Surrogate-model predictions

ML-r2SCAN+rVV10 predicts that NbIr3(100) on Ba4Sb2O(001) (remark: this method failed a lab check: work of separation) has a work of separation W_sep of 1.98 J/m^2.

ML-r2SCAN+rVV10 gives Pd3B(010) on KHoS2(10-14) (remark: this method failed a lab check: work of separation) a work of separation W_sep of 1.24 J/m^2.

ML-r2SCAN+rVV10 predicts that P63/mmc Ti(10-11) on Fm-3m NaBr(100) (remark: this method failed a lab check: work of separation) has a work of separation W_sep of 0.55 J/m^2.

ML-r2SCAN+rVV10 predicts that RuAl2(101) on AlN(10-10) has a work of separation W_sep of 2.19 J/m^2.

ML-r2SCAN+rVV10 predicts that Ca(110) on Pd(111) has a work of separation W_sep of 3.26 J/m^2.

ML-r2SCAN+rVV10 gives TiAl(101) on Ti6O(10-10) a work of separation W_sep of 3.5 J/m^2.

ML-r2SCAN+rVV10 predicts that the interface between CuZn(110) and OsO2(101) (remark: this method has passed no lab check, and failed one on pairs that react) has a work of separation W_sep of 1.89 J/m^2.

ML-r2SCAN+rVV10 predicts that Mn2Au(001) on ZnTe(110) (remark: this method failed a lab check: work of separation) has a work of separation W_sep of 1.39 J/m^2.